Estimated by a model fitted to DFT

1. tetragonal Zr2Ni (110) grown on cubic Al (111): ML-estimated r2SCAN+rVV10 ideal work of separation (W_sep) 3.3 J/m²
2. orthorhombic BaCu2S2 (001) grown on orthorhombic KO (111): ML-estimated r2SCAN+rVV10 ideal work of separation (W_sep) 0.66 J/m²
3. Ga (010) deposited on SnO (001): ML-estimated r2SCAN+rVV10 (remark: this method failed a lab check: a work of adhesion's change between two substrates) separation work 0.4 J/m²
4. rhombohedral LiPb (10-11) grown on cubic TiW (100) [bcc (100)]: ML-estimated r2SCAN+rVV10 ideal work of separation (W_sep) 2.37 J/m²
5. orthorhombic ScSi (010) grown on hexagonal WC (11-20): ML-estimated r2SCAN+rVV10 ideal work of separation (W_sep) 2.95 J/m²
6. cubic ScPt3 (111) grown on hexagonal Zr2InN (0001): ML-estimated r2SCAN+rVV10 ideal work of separation (W_sep) 4.66 J/m²
7. orthorhombic YSi (010) grown on hexagonal TiB2 (10-12): ML-estimated r2SCAN+rVV10 ideal work of separation (W_sep) 2.39 J/m²
8. Pm-3m TmTl(110) on C2/c ZnSiO3(100): ML-estimated r2SCAN+rVV10 (remark: this method failed a lab check: work of separation) ideal work of separation (W_sep) 2.4 J/m²